Machine-learning estimates, not calculations

ML-predicted r²SCAN+rVV10 run on Cmcm CaAg(010) grown on I41/amd Sn(100) finished: interface separation energy = 1.39 J/m^2
ML-predicted r²SCAN+rVV10 run on La(111)/Ti-terminated Ti5Si3(0001) (remark: this method has passed no lab check, and failed one on pairs that react) finished: work of interfacial separation per unit area = 2.47 J/m^2
ML-predicted r²SCAN+rVV10 run on I-4 Zr3Te(110) grown on Pm-3m CoAl(110) finished: interface separation energy = 3.95 J/m^2
ML-predicted r²SCAN+rVV10 run on Fm-3m TaC(100) grown on Fm-3m Yb(100) finished: interface separation energy = 2.01 J/m^2
ML-predicted r²SCAN+rVV10 run on Im-3m Cs(110) grown on P-3m1 HfTe2(0001) finished: interface separation energy = 0.76 J/m^2
ML-predicted r²SCAN+rVV10 run on Im-3m Fe(111) grown on Fm-3m PbS(111) (remark: this method failed a lab check: work of separation) finished: interface separation energy = 1.79 J/m^2
ML-predicted r²SCAN+rVV10 run on P-4m2 InGaP2(100) [zincblende (110)] on Fm-3m Li2S(110) finished: interface separation energy = 1.22 J/m^2
ML-predicted r²SCAN+rVV10 run on Pm-3m YPd3(111) on P-6m2 MoC(10-11) finished: interface separation energy = 2.99 J/m^2
ML-predicted r²SCAN+rVV10 run on P63/mmc Cr2AlC(0001) grown on I4/mcm Mo5Si3(110) finished: interface separation energy = 5.28 J/m^2
ML-predicted r²SCAN+rVV10 run on Pm-3m BaNbO3(110) grown on Pm-3m YPt3(110) finished: interface separation energy = 2.82 J/m^2
ML-predicted r²SCAN+rVV10 run on Pmc21 AlGaN2(110) [wurtzite (10-10)] grown on Cmc21 Ag2GeS3(100) finished: interface separation energy = 0.72 J/m^2
ML-predicted r²SCAN+rVV10 run on Cmcm HfGe2(010) grown on Fm-3m TaC(100) finished: interface separation energy = 2.11 J/m^2